crystal; theory; remark; Schottky barrier to the conduction band [eV]
ML GeSe/Rh(110); ML-r2SCAN+rVV10 with HSE06 band edges; this method failed a lab check; 0.9
ML ZrS2/Mo(110); ML-r2SCAN+rVV10 with HSE06 band edges; this method failed a lab check; 0.6
ML WSSe (Se side down)/AuIn2(111); ML-r2SCAN+rVV10 with HSE06 band edges; this method failed a lab check; 0.9
ML HfSe2/Ti(11-20); ML-r2SCAN+rVV10 with HSE06 band edges; this method failed a lab check; 0.4
ML Bi2Te3/Mg(0001); ML-r2SCAN+rVV10 with HSE06 band edges; this method failed a lab check; -0.9
ML Sb2Te3/Ag(111); ML-r2SCAN+rVV10 with HSE06 band edges; this method failed a lab check; -0.3
ML GaS/ZrC(100); ML-r2SCAN+rVV10 with HSE06 band edges; this method failed a lab check; 0.4
monolayer MoSSe (S side down) on Ta2Se; ML-r2SCAN+rVV10 with HSE06 band edges; this method failed a lab check; 0.1
ML WSSe (S side down)/Ru(0001); ML-r2SCAN+rVV10 with HSE06 band edges; this method failed a lab check; 0.7
ML WSSe (Se side down)/In(001); ML-r2SCAN+rVV10 with HSE06 band edges; this method failed a lab check; 0.8
ML WSe2/Zn(0001); ML-r2SCAN+rVV10 with HSE06 band edges; this method failed a lab check; 0.7
ML ZrNCl/Cu(111); ML-r2SCAN+rVV10 with HSE06 band edges; this method failed a lab check; 0.2
ML GeSe/Ru(10-11); ML-r2SCAN+rVV10 with HSE06 band edges; this method failed a lab check; 0.8
monolayer α-In2Se3 (tetrahedral In down) on ZrTe2; ML-r2SCAN+rVV10 with HSE06 band edges; this method failed a lab check; 1.0
monolayer MoS2 on NiAl(110); ML-r2SCAN+rVV10 with HSE06 band edges; this method failed a lab check; 0.6
ML SnO/Au(110); ML-r2SCAN+rVV10 with HSE06 band edges; this method failed a lab check; 1.6
ML MoSe2/W(100); ML-r2SCAN+rVV10 with HSE06 band edges; this method failed a lab check; 0.8
ML Bi2Se3/Au(100); ML-r2SCAN+rVV10 with HSE06 band edges; this method failed a lab check; -0.7
ML ZrS2/AuAl2(111); ML-r2SCAN+rVV10 with HSE06 band edges; this method failed a lab check; 0.4
ML GaSe/Pt3Sn(111); ML-r2SCAN+rVV10 with HSE06 band edges; this method failed a lab check; 1.1
ML GaTe/Td-MoTe2; ML-r2SCAN+rVV10 with HSE06 band edges; this method failed a lab check; 1.2
ML GaTe/Ti(10-11); ML-r2SCAN+rVV10 with HSE06 band edges; this method failed a lab check; 1.0
ML GaTe/As(0001); ML-r2SCAN+rVV10 with HSE06 band edges; this method failed a lab check; 0.7
ML PdS2/NbC(100); ML-r2SCAN+rVV10 with HSE06 band edges; this method failed a lab check; 0.6